Estimates, from a fitted model

Each compound, then its ML-estimated energy gap [eV]
Mo0.6Si0.4Se2: 1.33
HoCu3S3: 1.65
ZnO₀.₉₅F₀.₀₅: 3.36
InSb0.04P0.96: 1.25
CsSrI₀.₁₈Cl₂.₈₂: 6.96
KAsSe0.6S1.4: 2.02
Ti0.7Sn0.3O2: 3.23
CsHg₀.₉₄Be₀.₀₆SbSe₃: 1.69